compound, symmetry, method, onset of direct absorption at 1 per μm [eV]
MoNbCa2O6, "P3m1, #156", ML-r²SCAN+U shifted to the HSE06 gap, 2.06